CaDyScSe4 (space group P2/m) was studied in ML-r2SCAN (remark: 4f levels left out), where its estimated band-gap deformation potential dE_g/d ln V equals 2.46 eV. Within ML-r2SCAN, Sc6Ni2Ge (space group Immm) is found to have a spin polarization P of the electric current of 0 %.